Estimated by a model fitted to DFT

At the ML-estimated HSE06 level, the Nb_Ti substitutional defect and P on the O sublattice on neighbouring sites in anatase TiO2 (I41/amd) (remark: shallow levels aren't counted) shows a transition level above valence band (+8/+6) of 1.7 eV.
At the surrogate HSE06 level, Li on Be's site next to interstitial Fe in wurtzite BeO (P63mc) shows a binding energy with the Fermi level at the valence band's top of 1.74 eV.
At the surrogate HSE06 level, the Si_Al-Si_Al pair in α-Al2O3 (remark: shallow levels aren't counted) shows a +2/0 ionization level above the VBM of 6.29 eV.
According to estimated HSE06, scandium at a hafnium site beside phosphorus at a hafnium site in m-HfO2 has a complex binding energy, P_Hf(+1) + Sc_Hf(+1) → P_Hf–Sc_Hf(+2) of 0.52 eV.